Properties predicted by machine learning for known or invented materials (not first-principles results).

With ML-r2SCAN meta-GGA, we obtain for a neutral Rh vacancy in Rh2CuGa (P4/mmm) (Rh-rich) a formation energy E$_{f}$ of 1.21 eV. With ML-r2SCAN meta-GGA, we obtain for a neutral Ge vacancy (Vac$_{Ge}$) in MAX-phase CGeV$_{2}$ (Ge-rich growth conditions) a formation energy E$_{f}$ of 1.19 eV. With ML-r2SCAN meta-GGA, we obtain for a neutral Ga vacancy in ScGa3B (Pm-3m) (Ga-rich) a formation energy E$_{f}$ of -0.29 eV. With ML-r2SCAN+rVV10, we obtain for a neutral Mg vacancy in Mg3CaTe4 (P-43m) (Mg-rich) a formation energy E$_{f}$ of 4.48 eV. With ML-r2SCAN meta-GGA, we obtain for a neutral O vacancy (V$_{O}$) in orthorhombic CuNa$_{2}$O$_{2}$ (Immm, #71) (O-rich growth conditions) a formation energy E$_{f}$ of 3.20 eV. Calculations on a neutral S vacancy in Li2GeS3 (Cmmm) (S-rich) with ML-r2SCAN+rVV10 yield a formation energy E$_{f}$ of 1.33 eV. Calculations on a neutral O vacancy (Vac$_{O}$) in triclinic BiO$_{11}$Sr$_{2}$V$_{3}$ (P-1, #2) (O-rich growth conditions) with ML-r2SCAN meta-GGA yield a formation energy E$_{f}$ of 4.07 eV. Calculations on a neutral Se vacancy in Cu2MnSe4 (Imma) (Se-rich) with ML-r2SCAN meta-GGA yield a formation energy E$_{f}$ of 1.23 eV. Calculations on a neutral Mg vacancy in Ca6MgAl (I4/mmm) (Mg-rich) with ML-r2SCAN meta-GGA yield a formation energy E$_{f}$ of 0.66 eV. Calculations on a neutral P vacancy (V$_{P}$) in tetragonal PSc$_{5}$Sn (P4/mmm, #123) (P-rich growth conditions) with ML-r2SCAN meta-GGA yield a formation energy E$_{f}$ of 4.32 eV. Calculations on a neutral Ni vacancy in CaScNi (Cmcm) (Ni-rich) with ML-r2SCAN meta-GGA yield a formation energy E$_{f}$ of 1.07 eV. Calculations on a neutral Zn vacancy (Vac$_{Zn}$) in cubic AuPd$_{8}$V$_{3}$Zn$_{3}$ (Pm-3m, #221) (Zn-rich growth conditions) with ML-r2SCAN meta-GGA yield a formation energy E$_{f}$ of 1.99 eV.